Machine-learning estimates, not calculations

{"formula": "Cmcm VB(010) on Fm-3m KI(110)", "xc": "ML-predicted r2SCAN+rVV10", "remark": "this method failed a lab check: work of separation", "interfacial work of separation [J m⁻²]": 0.6}
{"formula": "Co(101̄1) (P6₃/mmc) covered by ZrH₂(112) (I4/mmm)", "xc": "ML-predicted r2SCAN+rVV10", "interfacial work of separation [J m⁻²]": 2.9}
{"formula": "P-6m2 WC(10-10) on Cmcm NbB(010)", "xc": "ML-predicted r2SCAN+rVV10", "interfacial work of separation [J m⁻²]": 5.4}
{"formula": "Au(111) (Fm3̄m) covered by MgCu₂(100) (Fd3̄m)", "xc": "ML-predicted r2SCAN+rVV10", "interfacial work of separation [J m⁻²]": 2.8}
{"formula": "CrN(100) (Fm3̄m) covered by Mn₂Au(103) (I4/mmm)", "xc": "ML-predicted r2SCAN+rVV10", "remark": "this method failed a lab check: work of separation", "interfacial work of separation [J m⁻²]": 2}
{"formula": "Im-3m Li(110) on R-3m CuInO2(11-20)", "xc": "ML-predicted r2SCAN+rVV10", "remark": "this method failed a lab check: work of separation", "interfacial work of separation [J m⁻²]": 2.3}
{"formula": "Au(001)/Si-terminated X1 oxyorthosilicate-structured La₂SiO₅(010)", "xc": "ML-predicted r2SCAN+rVV10", "remark": "this method failed a lab check: a work of adhesion's change between two substrates", "interfacial work of separation [J m⁻²]": 0.7}
{"formula": "SrTiN₂(001) (P4/nmm) covered by Fe(100) (Im3̄m)", "xc": "ML-predicted r2SCAN+rVV10", "remark": "this method failed a lab check: work of separation", "interfacial work of separation [J m⁻²]": 0.7}
{"formula": "CaO(100) (Fm3̄m) covered by CaH₂(100) (Pnma)", "xc": "ML-predicted r2SCAN+rVV10", "interfacial work of separation [J m⁻²]": 1}
{"formula": "Pt₃Ge(112) (I4/mcm) covered by Mo₃Ga(110) (Pm3̄n)", "xc": "ML-predicted r2SCAN+rVV10", "interfacial work of separation [J m⁻²]": 4.8}
{"formula": "P21/m Ir4Si5(001) on Pm-3n Mo3Ge(111)", "xc": "ML-predicted r2SCAN+rVV10", "interfacial work of separation [J m⁻²]": 4.5}
{"formula": "I4/mmm Ca2ZnN2(001) on P-4m2 AlInP2(001) [zincblende (100)]", "xc": "ML-predicted r2SCAN+rVV10", "interfacial work of separation [J m⁻²]": 1}
{"formula": "Co(0001)/Ta-terminated aluminium diboride-structured TaB₂(0001)", "xc": "ML-predicted r2SCAN+rVV10", "remark": "this method has passed no lab check, and failed one on pairs that react", "interfacial work of separation [J m⁻²]": 5.3}
{"formula": "In(101) (I4/mmm) covered by Ni₂Ge(101) (Pnma)", "xc": "ML-predicted r2SCAN+rVV10", "interfacial work of separation [J m⁻²]": 2.1}
{"formula": "Cu(001)/CrB-structured YSi(111)", "xc": "ML-predicted r2SCAN+rVV10", "remark": "this method has passed no lab check, and failed one on pairs that react", "interfacial work of separation [J m⁻²]": 2.4}
{"formula": "Pm-3m ThTe(111) on Pm-3m Cu3Au(111)", "xc": "ML-predicted r2SCAN+rVV10", "interfacial work of separation [J m⁻²]": 2.8}
{"formula": "YSi(010) (Cmcm) covered by HfRu(110) (Pm3̄m)", "xc": "ML-predicted r2SCAN+rVV10", "interfacial work of separation [J m⁻²]": 2.3}
{"formula": "Si(100) (Fd3̄m) covered by Cs₂S(100) (Pnma)", "xc": "ML-predicted r2SCAN+rVV10", "interfacial work of separation [J m⁻²]": 0.9}
{"formula": "CaAg(001) (Cmcm) covered by BaNb₄O₆(001) (P4/mmm)", "xc": "ML-predicted r2SCAN+rVV10", "interfacial work of separation [J m⁻²]": 1.6}
{"formula": "Fddd TiGe2(010) on P63/mmc Zr3Al3C5(0001)", "xc": "ML-predicted r2SCAN+rVV10", "interfacial work of separation [J m⁻²]": 2.1}
{"formula": "LiF(100) (Fm3̄m) covered by NiGe(001) (Pnma)", "xc": "ML-predicted r2SCAN+rVV10", "remark": "this method failed a lab check: work of separation", "interfacial work of separation [J m⁻²]": 0.3}
{"formula": "YZn(100) (Pm3̄m) covered by V(111) (Im3̄m)", "xc": "ML-predicted r2SCAN+rVV10", "interfacial work of separation [J m⁻²]": 3.7}
{"formula": "CaS(100) (Fm3̄m) covered by Pt₂Si₃(101̄0) (P6₃/mmc)", "xc": "ML-predicted r2SCAN+rVV10", "remark": "this method failed a lab check: work of separation", "interfacial work of separation [J m⁻²]": 0.8}
{"formula": "CoGe(001) (C2/m) covered by YAg(110) (Pm3̄m)", "xc": "ML-predicted r2SCAN+rVV10", "interfacial work of separation [J m⁻²]": 3.3}
{"formula": "Pm-3n V3Sb(100) on I4/mmm Hf3Te2(001)", "xc": "ML-predicted r2SCAN+rVV10", "interfacial work of separation [J m⁻²]": 1.2}
{"formula": "ScPt₃(100) (Pm3̄m) covered by LuPd(111) (Pm3̄m)", "xc": "ML-predicted r2SCAN+rVV10", "interfacial work of separation [J m⁻²]": 4.2}
{"formula": "CoSi₂(110) (Fm3̄m) covered by HfRu(100) (Pm3̄m)", "xc": "ML-predicted r2SCAN+rVV10", "interfacial work of separation [J m⁻²]": 4.7}
{"formula": "MgF₂(100) (P4₂/mnm) covered by RbCl(100) (Fm3̄m)", "xc": "ML-predicted r2SCAN+rVV10", "interfacial work of separation [J m⁻²]": 0.4}
{"formula": "LaBr₃(112̄0) (P6₃/m) covered by MoP(101̄0) (P6̄m2)", "xc": "ML-predicted r2SCAN+rVV10", "remark": "this method failed a lab check: work of separation", "interfacial work of separation [J m⁻²]": 0.3}
{"formula": "ScN(100) (Fm3̄m) covered by La(0001) (P6₃/mmc)", "xc": "ML-predicted r2SCAN+rVV10", "remark": "this method failed a lab check: work of separation", "interfacial work of separation [J m⁻²]": 1.6}
{"formula": "FeP₂(101) (Pnnm) covered by Cu₆Sn₅(001) (C2/c)", "xc": "ML-predicted r2SCAN+rVV10", "remark": "this method failed a lab check: work of separation", "interfacial work of separation [J m⁻²]": 2}
{"formula": "Pm-3m FeCo(110) on R-3c Ni3C(10-14)", "xc": "ML-predicted r2SCAN+rVV10", "interfacial work of separation [J m⁻²]": 4.3}